README: all listed values are machine-learned estimates of what the stated method would give and should not be cited as calculations or measurements. Some random noise has been added.

With ML-estimated HSE, the pairing energy (neutral defects, positive = bound) for the B interstitial neighboring a Ni atom occupying a W lattice site in 2H-tungsten(IV) sulfide (P6_3/mmc, no. 194) is 3.38 eV.
With the ML-estimated r²SCAN functional, the segregation energy (energy change on moving the dopant from inside the semiconductor to its most stable interface site) for a substitutional arsenic atom at the interface between a-ZrO1.71N0.19 and SiGe3(001) (remark: an idealized interface; a learned potential made the glass) works out to -0.8 eV.
The table lists the ML-estimated r²SCAN solute segregation energy (energy with the dopant at its preferred interface site less that with it in the semiconductor) for substitutional boron on the Si site placed at the ScCo-on-Si(110) interface (remark: an idealized interface) as -0.9 eV.
Next is an interface holding a sheet density of 9.5e14 hydrogen atoms per cm² between Co(0001) and X1 oxyorthosilicate-structured La2SiO5(100) (remark: this method failed a lab check: a work of adhesion's change between two substrates), where ML-estimated r2SCAN+rVV10 puts the relaxed separation energy per unit area at about 0.7 J/m^2.
Within ML-estimated r²SCAN, the segregation energy (dopant energy at the best interface site minus that inside the semiconductor) for an extra sulfur atom between lattice sites at the Ge(110) face beneath a layer of PtSi (remark: an idealized interface) comes to about -1.32 eV.
The value we adopt for the ML-estimated r²SCAN work of separation after relaxation of a film of Bi(0001) on A-type sesquioxide-structured La2O3(0001) with sulfur at an areal density of 4.2 nm^-2 at the interface (remark: not checked against measurements) is 0.54 J/m^2.
The value we adopt for the ML-estimated HSE binding energy (positive if they attract) (between neutral defects) of Mo<sub>i</sub>–Ti<sub>i</sub> in diamond-cubic Ge (Fd-3m, #227) is 1.7 eV.
With the ML-estimated HSE functional, the complex binding energy (> 0 is attractive) for neutral defects for a magnesium-on-gallium substitution adjacent to a strontium-on-indium substitution (Mg_Ga–Sr_In) in CuAu-I ordered In₀.₅Ga₀.₅As (ordered alloy phase) works out to about 0.76 eV.
